Predictions of a model fitted to DFT.

When SrAg2Ge4SeS12 in Amm2 is calculated with ML-r²SCAN+SOC, the valence-band spin splitting is 0.3 meV.
We ran ML-r²SCAN+SOC on ZnGa₂P₂S in Pmn2₁ and found that its valence-band spin splitting is 0.0 meV.
When In6H6FP in P21 is calculated with ML-r²SCAN+SOC, the valence-band spin splitting is 4.6 meV.
When K2SiN4 in P21/c is calculated with ML-r²SCAN+SOC, the valence-band spin splitting is 0.0 meV.
We ran ML-r²SCAN+SOC on Sr₁₀Zn₅Bi₆Te₆O₁₈ in P1̄ and found that its valence-band spin splitting is 0.0 meV.
When C13H13N3O2W in P-1 is calculated with ML-r²SCAN+SOC, the valence-band spin splitting is 0.0 meV.
When C₄H₈Na₂Sr₄NiO₁₀ in P2₁/c is calculated with ML-r²SCAN+SOC, the valence-band spin splitting is 0.0 meV.
We ran ML-r²SCAN+SOC on BaSiP₂ in C2/c and found that its valence-band spin splitting is 0.0 meV.
We ran ML-r²SCAN+SOC on arsenic trisulfide in P1̄ and found that its valence-band spin splitting is 0.0 meV.
We ran ML-r²SCAN+SOC on LiZrCoSn in F4̄3m and found that its valence-band spin splitting is 2.6 meV.
When Sr₂FePaP₄ in P2/m is calculated with ML-r²SCAN+SOC, the valence-band spin splitting is 0.0 meV.
When magnesium nitride in Pm3̄n is calculated with ML-r²SCAN+SOC, the valence-band spin splitting is 0.0 meV.